# Output of a DFT surrogate for known or invented materials (not first-principles results)

Mg4NbGa5 in P4/mmm by ML-r2SCAN (remark: probably metallic, and in good metals electrons carry most of the heat) -> minimum lattice thermal conductivity 0.765 W/(m K)
RbLi4TlO4 in Imma by ML-r2SCAN and HSE06 -> highest polar longitudinal frequency 664 cm-1
amorphous Ba76Al24 oxynitride with 72% N by ML-r2SCAN with HSE06's shift (remark: a learned potential made the glass; this method failed a lab check) -> refractive index at 633 nm 2.192
ZrTaHfIr in F-43m by ML-r2SCAN -> permittivity at 633 nm (ε2) 23.3